At the ML-r2SCAN+rVV10 level, La2Al2Si2P [R-3m] shows a density of states at the Fermi energy of 0.367 per eV per atom.

At the ML-r²SCAN level, Sr₃BiO₃Cl₃ [Pnma] shows a B/G ratio of 2.29.

According to ML-r2SCAN + SOC, CsInCl₃ [P1̄] has a spin-splitting energy ΔE (CB) of 0.0 meV.

According to ML-r2SCAN+U and HSE06, Ba₃Ho₄UCuO₁₂ [P2₁] has a wavenumber of the highest-lying longitudinal polar phonon of 717 cm^-1.